Estimated by a model fitted to DFT

According to ML-r²SCAN+rVV10, antifluorite Na2Te(110) on tetragonal AlInAs2(100) [zincblende (110)] has a work of separation (WoS) of 0.54 J/m^2. According to ML-r²SCAN+rVV10, orthorhombic Pd7Se4(100) on tetragonal ZrS(001) has a work of separation (WoS) of 1.31 J/m^2. At the ML-r²SCAN+rVV10 level, Fm-3m LiCl(100) on P3121 GeO2(10-11) shows a work of separation (WoS) of 0.89 J/m^2. According to ML-r²SCAN+rVV10, Fddd TiSi2(010) on P63/mmc Na3P(0001) (remark: this method failed a lab check: work of separation) has a work of separation (WoS) of 1.27 J/m^2. At the ML-r²SCAN+rVV10 level, α-V3S(110) on monoclinic HfSe3(001) (remark: this method failed a lab check: work of separation) shows a work of separation (WoS) of 1.65 J/m^2. According to ML-r²SCAN+rVV10, Fm-3m Rh(111) on P-31m SrSb2O6(10-12) (remark: this method failed a lab check: work of separation) has a work of separation (WoS) of 1.48 J/m^2. According to ML-r²SCAN+rVV10, monoclinic Pt6Si5(001) on orthorhombic PdSe2(001) (remark: this method failed a lab check: work of separation) has a work of separation (WoS) of 1.1 J/m^2. According to ML-r²SCAN+rVV10, cubic TaN(100) on orthorhombic Ag2GeO3(001) (remark: this method failed a lab check: work of separation) has a work of separation (WoS) of 2.21 J/m^2. At the ML-r²SCAN+rVV10 level, L10 MnPt(101) on trigonal Ta2C(01-11) shows a work of separation (WoS) of 3.69 J/m^2. According to ML-r²SCAN+rVV10, anti-ThCr2Si2-type Gd2BiO2(101) on rhombohedral GeSb2Te4(0001) (remark: this method failed a lab check: work of separation) has a work of separation (WoS) of 0.56 J/m^2. According to ML-r²SCAN+rVV10, tetragonal Nb4O5(101) on α-Ta(110) has a work of separation (WoS) of 3.3 J/m^2. At the ML-r²SCAN+rVV10 level, cubic MgAu(110) on stannite Ag2ZnSnS4(001) (remark: this method failed a lab check: work of separation) shows a work of separation (WoS) of 0.97 J/m^2. At the ML-r²SCAN+rVV10 level, bcc Mo(110) on tetragonal MoSi2(101) shows a work of separation (WoS) of 4.36 J/m^2. At the ML-r²SCAN+rVV10 level, fcc Cu(100) on hexagonal Ta5N6(10-10) shows a work of separation (WoS) of 3.6 J/m^2. According to ML-r²SCAN+rVV10, Fd-3m NdPt2(110) on Pm-3m TiIr3(110) has a work of separation (WoS) of 4.53 J/m^2. According to ML-r²SCAN+rVV10, cubic GeTe(100) on cubic BaO(100) has a work of separation (WoS) of 0.59 J/m^2. At the ML-r²SCAN+rVV10 level, hexagonal Hf(0001) on tetragonal CuAl2(110) shows a work of separation (WoS) of 3.51 J/m^2. At the ML-r²SCAN+rVV10 level, hexagonal BaAgSb(0001) on orthorhombic RuGa2(001) shows a work of separation (WoS) of 0.97 J/m^2. At the ML-r²SCAN+rVV10 level, bcc Na(111) on cubic HfRu(111) shows a work of separation (WoS) of 1.57 J/m^2. According to ML-r²SCAN+rVV10, α-MoGe2(001) on hexagonal GaN(10-10) (remark: this method failed a lab check: work of separation) has a work of separation (WoS) of 2.1 J/m^2. At the ML-r²SCAN+rVV10 level, tetragonal NbPd3(112) on NiAs-type RhTe(10-10) shows a work of separation (WoS) of 2.23 J/m^2. According to ML-r²SCAN+rVV10, the TiC(001)/Sn(100) interface (remark: this method has passed no lab check, and failed one on pairs that react) has an interfacial cleavage energy of 1.23 J/m^2. According to ML-r²SCAN+rVV10, orthorhombic Ru4Si3(010) on cubic FeNi3(111) has a work of separation (WoS) of 4.29 J/m^2. At the ML-r²SCAN+rVV10 level, hexagonal Pt2Ge(11-21) on columbite MgNb2O6(100) (remark: this method failed a lab check: work of separation) shows a work of separation (WoS) of 1.15 J/m^2. According to ML-r²SCAN+rVV10, hexagonal ZrNi3(0001) on hexagonal YCu5(0001) has a work of separation (WoS) of 3.67 J/m^2. According to ML-r²SCAN+rVV10, orthorhombic FeP2(101) on tetragonal KN3(112) has a work of separation (WoS) of 0.49 J/m^2. According to ML-r²SCAN+rVV10, cubic YH2(111) on monoclinic Sr2Ru3O10(100) has a work of separation (WoS) of 3.39 J/m^2. At the ML-r²SCAN+rVV10 level, F-43m SiGe(110) on Cmcm AgCuS(010) shows a work of separation (WoS) of 1.71 J/m^2. According to ML-r²SCAN+rVV10, trigonal SrMg2N2(0001) on orthorhombic Sc2S3(001) has a work of separation (WoS) of 1.17 J/m^2. At the ML-r²SCAN+rVV10 level, tetragonal FePd(001) on Td-WTe2(001) shows a work of separation (WoS) of 1.54 J/m^2. According to ML-r²SCAN+rVV10, P41212 SiO2(001) on Pcca BiGaO3(100) has a work of separation (WoS) of 2.35 J/m^2. At the ML-r²SCAN+rVV10 level, Fm-3m CoSi2(110) on P42/mnm RuO2(110) shows a work of separation (WoS) of 2.87 J/m^2.